Surrogate-model predictions

HfTe3(001)/PtAl(100) interface; ML-r²SCAN+rVV10; interfacial work of separation 0.9 J m-2
CaTiO3(010)/Sr3Ti2O7(001) interface; ML-r²SCAN+rVV10; interfacial work of separation 2.8 J m-2
CaHI(001)/Ba2SnO4(001) interface; ML-r²SCAN+rVV10; interfacial work of separation 0.3 J m-2
Pd(100)/CaMg2Sb2(0001) interface; ML-r²SCAN+rVV10 (remark: this method failed a lab check: work of separation); interfacial work of separation 2.5 J m-2
P4/mmm CoPt(100) on I4/mmm Sr4P2O(001); ML-r²SCAN+rVV10 (remark: this method failed a lab check: work of separation); interfacial work of separation 1.9 J m-2
Fm-3m CaS(100) on R-3m CdCl2(0001); ML-r²SCAN+rVV10; interfacial work of separation 0.2 J m-2
Ta(100)/IrGe4(10-10) interface; ML-r²SCAN+rVV10; interfacial work of separation 3.9 J m-2
HfB12(100)/tetragonal HfO2(100) interface; ML-r²SCAN+rVV10 (remark: this method failed a lab check: work of separation); interfacial work of separation 2 J m-2
fcc Co(100)/AlTi4N3(0001) interface; ML-r²SCAN+rVV10; interfacial work of separation 5.6 J m-2
P4/mmm TiAl(001) on R-3c Al2O3(01-12); ML-r²SCAN+rVV10 (remark: this method failed a lab check: work of separation); interfacial work of separation 2.2 J m-2
In(101)/BaAgP(0001) interface; ML-r²SCAN+rVV10 (remark: this method failed a lab check: work of separation); interfacial work of separation 0.6 J m-2
Fm-3m LaTe(100) on P63/mmc Na3Sb(0001); ML-r²SCAN+rVV10 (remark: this method failed a lab check: work of separation); interfacial work of separation 0.4 J m-2